Estimates, from a fitted model

For each compound: ML-estimated volume per atom [Å³ per atom]; ML-estimated bulk modulus B [GPa]; ML-estimated isotropic shear modulus [gigapascals]
PrH2B4O8Br 11.35 70 36
Pr2B2SO9 11.67 114 50
AgH6Pb6O4I 18.00 32.0 13
KSr2Co2F9 14.59 61 29
AgSbH6I4N2F6 18.17 13.3 5.3
K6INF4 23.6 24.8 12
Na2GeSe2.37O0.63 24.7 25.9 12
Ag2Cd3Se4 25.9 48.4 14
Tb9Al3Zn2SiO22 13.05 150 66
Ca3Ta2CuO9 11.97 142 71
SrSi2Pd4 17.04 123 45
In3H20N16O18 10.13 18.3 9
LiBH8Te7 (P-1) 21.4 11.8 5.2
K2Lu2Mg2Bi2Se9 27.2 39.2 21
DyRe3O12 16.31 39.8 21
Rb2NaGaF6 14.91 44.6 27